These notes report only estimates from a machine-learned model of what the named methods would give, not calculations or measurements. Some random noise has been added.

Property: pair binding strength (energy by which the neutral pair lies below its separate neutral constituents); system: the Ta interstitial paired with the H interstitial at nearest-neighbour distance in bulk 2H-WSe2; ML-estimated HSE06 value: 2.71 eV.
According to ML-estimated r2SCAN+rVV10, the relaxed interfacial work of separation for Au(111) in contact with OsO2(110) (rutile structure) across an interface containing 12.1 atoms of Cr per square nanometre (remark: this method has passed no lab check, and failed one on pairs that react) equals 3.39 J/m².
Question: For the Mo(110)/ZrN(110) (rock salt structure) interface after the addition of C at an areal density of 13.5 nm^-2 (remark: this method has passed no lab check, and failed one on pairs that react), what is the work of separation (relaxed separated slabs minus the joined interface, per unit area, with the impurity on its preferred side) in ML-estimated r2SCAN+rVV10? Answer: about 3.65 J/m2.
Turning to the Au(111)/NbC(110) (rock salt structure) boundary decorated with H at 0.85 monolayer coverage (remark: this method has passed no lab check, and failed one on pairs that react), the ML-estimated r2SCAN+rVV10 work of separation (relaxed separated slabs minus the joined interface, per unit area, with the impurity on its preferred side) amounts to 1.2 J/m2.
Q: What is the ML-estimated r2SCAN best-site segregation energy (interface minus semiconductor interior) for the amorphous Ta0.9Nb0.1O2.5/Si(001) interface with one Bi atom in place of a host Si atom (remark: an idealized interface; a learned potential made the glass)? A: about -0.6 eV.
Using ML-estimated r2SCAN, we find that the segregation energy (energy change on moving the dopant from inside the semiconductor to its most stable interface site) for the Co_i defect at the buried interface of Zr2Cu-covered Si(001) (remark: an idealized interface) is -2.7 eV.
With ML-estimated HSE06, the binding energy for a pair of adjacent defects in GeO2 (P42/mnm) comprising interstitial W and one Cu atom in an interstitial position (remark: all defects neutral) is 0.1 eV.
Method: ML-estimated r2SCAN; property: relaxed separation energy per unit area; structure: the Al3Sc(111)/Ti-ended TiB2(0001) (aluminium diboride structure) junction incorporating 9.7e14 N atoms per square centimetre (remark: not checked against measurements); value: about 3.2 J/m².
The value we adopt for the ML-estimated r2SCAN segregation energy (energy change on moving the dopant from inside the semiconductor to its most stable interface site) of the Ga (α-gallium)/SiGe(001) heterointerface hosting one Be atom in place of a host Si atom (remark: an idealized interface) is -0.21 eV.
Note that the ML-estimated HSE06 neutral-state binding energy for the V_Si defect and a vacancy left by a missing Hf atom in adjacent positions in the HfSiO4 lattice is 3.0 eV.
Density functional theory with ML-estimated HSE06 puts the neutral-pair binding energy (positive when the pair is more stable than its separate neutral parts) for the Br_F substitutional defect directly beside a single Nb interstitial in fluorite CaF2 at -0.15 eV.
Turning to Pd(111) in contact with rutile-type IrO2(110) across an interface containing 10.0 Cl atoms per square nanometre (remark: this method has passed no lab check, and failed one on pairs that react), the ML-estimated r2SCAN+rVV10 relaxed work of separation (cost per unit area of detaching the film, with the impurity on the more favourable face) amounts to 1.5 J/m².
For a system consisting of an extra Cr atom between lattice sites sitting between the K (bcc) film and the Si(001) surface (remark: an idealized interface), the ML-estimated r2SCAN interfacial segregation energy is -1.3 eV.
For the W_Ge substitutional defect directly beside Ga at a site normally held by Si in SiGe, ordered as zinc blende (the real alloy is random), we find the ML-estimated HSE06 binding energy (drop in energy from two distant neutral defects to one neutral pair) to be about -0.21 eV.
We report the ML-estimated HSE06 binding energy (neutral pair relative to its separate neutral parts, positive if bound) for Pt at an interstitial site with Au on the Mo sublattice as its nearest neighbour in bulk 2H-MoS2 as 1.2 eV.
With exchange and correlation described by ML-estimated r2SCAN, the relaxed separation work for fluorite-type ThO2(111) covered first with F impurities at 4.6e14 cm⁻² and then with Rh(001) (remark: not checked against measurements) is about 1.0 J/m2.
The ML-estimated r2SCAN+rVV10 functional places the relaxed film-substrate work of separation for a film of Cr(110) on rock salt-type TiN(110) with 2.6 atoms of Si per square nanometre at the interface (remark: this method has passed no lab check, and failed one on pairs that react) at 3.2 J/m².
Method: ML-estimated HSE06; property: pair binding energy (neutral charge states, negative if unbound); structure: an adsorbed Li atom and the Nb adatom on neighbouring sites in monolayer MoS2; value: 1.9 eV.
